magnesium iron nickel carbide Mg3Fe12NiC4 [P-1, #2]
functional: ML-r2SCAN
elastic constant C12: 97 GPa

magnesium germanide Mg2Ge [P-62c, #190]
functional: ML-r2SCAN
elastic constant C12: 33 GPa

Si4MgGaN2 [P-6m2, #187]
functional: ML-r2SCAN
elastic constant C12: 75 GPa

zinc indium sulfide Zn3In2S6 [R3, #146]
functional: ML-r2SCAN
elastic constant C12: 36 GPa

RuCuZn2In2 [P-3m1]
functional: ML-r2SCAN
elastic constant C12: 96 GPa

CdGeSbP [C2/c, #15]
functional: ML-r²SCAN+rVV10 and r²SCAN
elastic constant C12: 35 GPa

Al-Zn-In-Co compound Al2Zn14In3Co21 [R3m, #160]
functional: ML-r2SCAN
elastic constant C12: 106 GPa

ordered Sn0.5Si0.5S2 [C2/m, #12]
functional: ML-r²SCAN+rVV10
elastic constant C12: 13 GPa

Y5Si2As2 [Cmce, #64]
functional: ML-r2SCAN
elastic constant C12: 39 GPa

calcium scandium oxide Ca2Sc3O8 [P63mc, #186]
functional: ML-r²SCAN+U and HSE06
elastic constant C12: 112 GPa

platinum telluride PtTe3 [P6322, #182]
functional: ML-r2SCAN
elastic constant C12: 52 GPa

cobalt tantalum selenide CoTa8Se8 [Pnma, #62]
functional: ML-r2SCAN
elastic constant C12: 35 GPa